ordered Na0.5Li0.5SnN [Pm] / ML-hybrid DFT (HSE06) / predicted band gap 1.79 eV
CaZrO3–AgNbO3 heterointerface, strained to GdScO3 (001) / an ML model of a dielectric-dependent hybrid+SOC (remark: this method failed a lab check) / electron barrier from the first layer into the second -2.70 eV
Zr2Si on AlN(000-1) / ML-r²SCAN with HSE06 band edges (remark: this method failed a lab check) / electron barrier 1.96 eV
MnGe3I8 [R-3m] / ML-r²SCAN+U+rVV10 / hole mass 1.37 m_e
amorphous Se-Y (25 at.% Y, balance Se) / ML-r²SCAN+rVV10 (remark: a learned potential made the glass) / formation energy -0.99 eV/atom
cubic LiBr(100) deposited on tetragonal ZnGeP2(100) / ML-r²SCAN+rVV10 with HSE06 band edges / valence offset (film less substrate) -1.77 eV
ScCo2 on a Si(110) substrate / ML-DFT (r2SCAN) / interface energy 0.06 J/m²
Ag2ZrMgTe2Se2 [Pc] / ML-hybrid DFT (HSE06) / predicted band gap 1.40 eV